Approximate values from a learned model for real and hypothetical materials (not simulated directly):

ML-r2SCAN+rVV10 predicts that Si3N4(10−10) (β-silicon nitride type) covered by CuPd(110) (remark: this method failed a lab check) has an interfacial work of separation of 2.3 J m⁻². ML-r2SCAN+rVV10 predicts that Sn(100) on TiAl-ended Ti3AlN(001) (antiperovskite structure) (remark: this method failed a lab check) has an interfacial work of separation of 2.1 J m⁻². ML-r2SCAN+rVV10 gives orthorhombic perovskite-type LaGaO3(120) covered by Re(0001) (remark: this method failed a lab check) an interfacial work of separation of 1.7 J m⁻². ML-r2SCAN+rVV10 predicts that rock salt-type ZrN(001) covered by Ir(001) (remark: this method failed a lab check) has an interfacial work of separation of 4.3 J m⁻². ML-r2SCAN+rVV10 predicts that Sr-terminated orthorhombic perovskite-type SrHfO3(101) covered by CoAl(110) (remark: this method failed a lab check) has an interfacial work of separation of 1.2 J m⁻². ML-r2SCAN+rVV10 predicts that Ti-terminated 312 MAX-type Ti3AlC2(0001) covered by Sn(100) (remark: this method failed a lab check) has an interfacial work of separation of 3.4 J m⁻². ML-r2SCAN+rVV10 predicts that Mo(110) on TiO2-ended BaTiO3(001) (cubic perovskite structure) (remark: this method failed a lab check) has an interfacial work of separation of 2.5 J m⁻². ML-r2SCAN+rVV10 gives B-type pentoxide-type Ta2O5(111) covered by CuAu(101) (remark: this method failed a lab check) an interfacial work of separation of 0.7 J m⁻².